ML estimates

We ran ML-r²SCAN+U on MgMn₂NiSe₂O₁₁ (C2/m) (at 300 K) and found that its κ_L (isotopically pure) is 6.2 W m-1 K-1.

When magnesium cadmium selenide (MgCdSe₂) (P4̄m2) (temperature: 300) is calculated with ML-r²SCAN+rVV10, the κ_L (avg., isotopically pure, 300 K, r2SCAN-BTE) is 7.4 W m-1 K-1.

When SrLaCeMoO₆ (Pc) (at 300 K) is calculated with ML-r2SCAN meta-GGA, the κ_L (isotopically pure) is 2.88 W m-1 K-1.

We ran ML-r²SCAN+rVV10 on Mg2SnSe2S2 (C2) (at 300 K) and found that its κ_L (isotopically pure) is 5.6 W m-1 K-1.

We ran ML-r2SCAN meta-GGA on calcium lead fluoride (CaPbF₄) (I4₁/a) (at 300 K) and found that its κ_L (isotopically pure) is 1.60 W m-1 K-1.

When Ge₃CO₈ (Cmmm) (temperature: 300) is calculated with ML-r²SCAN+rVV10, the κ_L (avg., isotopically pure, 300 K, r2SCAN-BTE) is 38 W m-1 K-1.

We ran ML-r2SCAN meta-GGA on BaGaBO₄ (I4̄) and found that its κ_L (avg., isotopically pure, 300 K, r2SCAN-BTE) is 3.4 W m-1 K-1.

When AsS2 (P21) is calculated with ML-r²SCAN+rVV10, the κ_L (avg., isotopically pure, 300 K, r2SCAN-BTE) is 1.59 W m-1 K-1.

We ran ML-r2SCAN meta-GGA on lanthanum titanium oxide (La₂TiO₅) (C2/c) (at 300 K) and found that its κ_L (isotopically pure) is 1.93 W m-1 K-1.

We ran ML-r2SCAN meta-GGA on K₃HoSi₂O₇ (P6₃/mcm) (at 300 K) and found that its κ_L (isotopically pure) is 1.54 W m-1 K-1.

When Ga₄O₃(AsO₄)₂ (P222) (temperature: 300) is calculated with ML-r²SCAN+D4, the κ_L (avg., isotopically pure, 300 K, r2SCAN-BTE) is 2.49 W m-1 K-1.

We ran ML-r²SCAN+U on barium strontium titanium fluoride (BaSrTiF₆) (P2/c) (at 300 K) and found that its κ_L (isotopically pure) is 1.39 W m-1 K-1.

We ran ML-r2SCAN meta-GGA on magnesium beryllium tin nitride (MgBe₂SnN₄) (I4̄2m) and found that its κ_L (avg., isotopically pure, 300 K, r2SCAN-BTE) is 29.2 W m-1 K-1.

We ran ML-r2SCAN meta-GGA on Cs2LuAl3Sb2O12 (Cc) (at 300 K) and found that its κ_L (isotopically pure) is 2.71 W m-1 K-1.

We ran ML-r2SCAN meta-GGA on CrSeO₄·H₂O (P1̄) (at 300 K) and found that its κ_L (isotopically pure) is 2.91 W m-1 K-1.

We ran ML-r2SCAN meta-GGA on Ba2CaMn12O15 (R3m) and found that its κ_L (avg., isotopically pure, 300 K, r2SCAN-BTE) is 2.71 W m-1 K-1.

We ran ML-r2SCAN meta-GGA on aluminum orthoniobate (I4₁md) (temperature: 300) and found that its κ_L (avg., isotopically pure, 300 K, r2SCAN-BTE) is 6.4 W m-1 K-1.

When antimonic sulfide (C2/c) (at 300 K) is calculated with ML-r²SCAN+rVV10, the κ_L (isotopically pure) is 1.11 W m-1 K-1.

We ran ML-r2SCAN meta-GGA on barium indium rhenium oxide (Ba₄InReO₈) (Cmmm) (temperature: 300) and found that its κ_L (avg., isotopically pure, 300 K, r2SCAN-BTE) is 2.85 W m-1 K-1.

When Mg2GeO4 (Pnma) is calculated with ML-r2SCAN meta-GGA, the κ_L (avg., isotopically pure, 300 K, r2SCAN-BTE) is 9.0 W m-1 K-1.

When Y₂VO₄(AsO₄) (I4̄m2) (at 300 K) is calculated with ML-r2SCAN meta-GGA, the κ_L (isotopically pure) is 9.0 W m-1 K-1.

When AgFeAs₂O₇ (C2) (at 300 K) is calculated with ML-r2SCAN meta-GGA, the κ_L (isotopically pure) is 1.38 W m-1 K-1.

We ran ML-r²SCAN+U on Ba₄Ni₃V(P₂O₇)₄ (P1) (at 300 K) and found that its κ_L (isotopically pure) is 1.52 W m-1 K-1.

When magnesium cadmium gallium antimonide (Mg₃Cd₃GaSb₁₃) (Pm) (temperature: 300) is calculated with ML-r²SCAN+rVV10, the κ_L (avg., isotopically pure, 300 K, r2SCAN-BTE) is 1.86 W m-1 K-1.

We ran ML-r2SCAN meta-GGA on LuAl3BiSb3O12 (P21) (at 300 K) and found that its κ_L (isotopically pure) is 2.04 W m-1 K-1.

When strontium yttrium iridium oxide (Sr₃YIrO₆) (R3̄c) (at 300 K) is calculated with ML-r2SCAN meta-GGA, the κ_L (isotopically pure) is 5.6 W m-1 K-1.

When ZnCrGa₂SiGeN₆ (C2) (temperature: 300) is calculated with ML-r2SCAN meta-GGA, the κ_L (avg., isotopically pure, 300 K, r2SCAN-BTE) is 51 W m-1 K-1.

We ran ML-r2SCAN meta-GGA on dibismuth tritelluride (Pbcn) (at 300 K) and found that its κ_L (isotopically pure) is 0.81 W m-1 K-1.

When scandium silver oxide (ScAgO₂) (R3̄m) is calculated with ML-r2SCAN meta-GGA, the κ_L (avg., isotopically pure, 300 K, r2SCAN-BTE) is 21.3 W m-1 K-1.

When C₂₆H₂₆O₂N₁₀S₁₄ (P1̄) (temperature: 300) is calculated with ML-r2SCAN meta-GGA, the κ_L (avg., isotopically pure, 300 K, r2SCAN-BTE) is 1.17 W m-1 K-1.

We ran ML-r²SCAN+U on K3Co2F7 (C2) (at 300 K) and found that its κ_L (isotopically pure) is 1.84 W m-1 K-1.

We ran ML-r2SCAN meta-GGA on Li₂Zn₃Th₃O₄N₄ (P222₁) (temperature: 300) and found that its κ_L (avg., isotopically pure, 300 K, r2SCAN-BTE) is 4.7 W m-1 K-1.